A fitted model's guesses for real and hypothetical materials

Calculations on As and Te on each other's sites in In4GeAs2Te (space group I-42m) (charge: 0) with ML-r2SCAN+rVV10 yield an energy to exchange two nearby atoms of 0.02 eV.

With ML-DFT-r2SCAN, we obtain for the indium–platinum anti-site defect pair in intermetallic Y9Mg3In7Pt (space group Cmc2_1, No. 36) (charge: 0) an energy to exchange two nearby atoms of 0.72 eV.

Calculations on the silicon–calcium anti-site defect pair in calcium orthosilicate (Ca2SiO4) (space group Pna2_1, No. 33) (charge: 0) with ML-DFT-r2SCAN yield an energy to exchange two nearby atoms of 5.45 eV.

Calculations on the iridium–copper anti-site defect pair in intermetallic LaIr2Cu2 (space group P4/mmm, No. 123) (charge: 0) with ML-DFT-r2SCAN yield an energy to exchange two nearby atoms of 0.45 eV.

Calculations on the polonium–rubidium anti-site defect pair in Rb2Po2HN (space group P-6c2, No. 188) (charge: 0) with ML-r2SCAN+rVV10 yield an energy to exchange two nearby atoms of 3.45 eV.

With ML-DFT-r2SCAN, we obtain for the boron–neodymium anti-site defect pair in NdB (neodymium boride) (space group Cmcm, No. 63) (charge: 0) an energy to exchange two nearby atoms of 6.24 eV.

Calculations on Al and Fe on each other's sites in FeAl (space group P4/mmm) (charge: 0) with ML-DFT-r2SCAN yield an energy to exchange two nearby atoms of 1.01 eV.

Calculations on the strontium–silicon anti-site defect pair in Sr7SiS5 (space group Cmcm, No. 63) (charge: 0) with ML-DFT-r2SCAN yield an energy to exchange two nearby atoms of 5.29 eV.

With ML-r2SCAN+rVV10, we obtain for the zinc–calcium anti-site defect pair in CaZnTeS (space group R3m, No. 160) (charge: 0) an energy to exchange two nearby atoms of 0.84 eV.

Calculations on the zinc–platinum anti-site defect pair in intermetallic Zn7CuNiPt7 (space group P-6m2, No. 187) (charge: 0) with ML-DFT-r2SCAN yield an energy to exchange two nearby atoms of 0.45 eV.

With ML-DFT-r2SCAN, we obtain for La and Co on each other's sites in La3Co2Zn3 (space group Cmcm) (charge: 0) an energy to exchange two nearby atoms of 1.99 eV.

With ML-r2SCAN+rVV10, we obtain for the aluminum–tellurium anti-site defect pair in Al2Te (aluminum telluride) (space group Cmcm, No. 63) (charge: 0) an energy to exchange two nearby atoms of 1.60 eV.

Calculations on Ni and Mn on each other's sites in La2Mn3Ni (space group R-3m) (charge: 0) with ML-DFT-r2SCAN yield an energy to exchange two nearby atoms of 0.19 eV.

Calculations on the cobalt–strontium anti-site defect pair in Sr3CoSiPd2 (space group P4/mmm, No. 123) (charge: 0) with ML-DFT-r2SCAN yield an energy to exchange two nearby atoms of 3.25 eV.

With ML-DFT-r2SCAN, we obtain for the aluminum–tin anti-site defect pair in intermetallic Ti4Sn5Al (space group P4/m, No. 83) (charge: 0) an energy to exchange two nearby atoms of 0.10 eV.

Calculations on the nickel–zinc anti-site defect pair in intermetallic PrNiZn (space group P-62m, No. 189) (charge: 0) with ML-DFT-r2SCAN yield an energy to exchange two nearby atoms of 0.63 eV.

Calculations on the nickel–silicon anti-site defect pair in Ba3Ni3Si2 (barium nickel silicide) (space group Pnma, No. 62) (charge: 0) with ML-DFT-r2SCAN yield an energy to exchange two nearby atoms of 1.50 eV.

With ML-DFT-r2SCAN, we obtain for Ti and Zn on each other's sites in ZnTiN2 (space group P63mc) (charge: 0) an energy to exchange two nearby atoms of 0.73 eV.

With ML-DFT-r2SCAN, we obtain for Ag and Pt on each other's sites in Pt2Ag (space group I4/mmm) (charge: 0) an energy to exchange two nearby atoms of 0.09 eV.

With ML-DFT-r2SCAN, we obtain for Sb and Pd on each other's sites in Mg5Pd6Sb (space group Cmmm) (charge: 0) an energy to exchange two nearby atoms of 1.28 eV.

Calculations on the germanium–yttrium anti-site defect pair in RbYGeTe3 (space group P2_1/m, No. 11) (charge: 0) with ML-r2SCAN+rVV10 yield an energy to exchange two nearby atoms of 1.34 eV.

Calculations on the nitrogen–tellurium anti-site defect pair in C8H8CdN6Te2 (space group P2_1/c, No. 14) (charge: 0) with ML-r2SCAN+rVV10 yield an energy to exchange two nearby atoms of 1.37 eV.

Calculations on the copper–iron anti-site defect pair in intermetallic Fe3Cu4 (space group I4/mmm, No. 139) (charge: 0) with ML-DFT-r2SCAN yield an energy to exchange two nearby atoms of -0.04 eV.

With ML-r2SCAN+rVV10, we obtain for the promethium–thulium anti-site defect pair in La4PmTm3Te8 (lanthanum promethium thulium telluride) (space group R-3m, No. 166) (charge: 0) an energy to exchange two nearby atoms of -0.09 eV.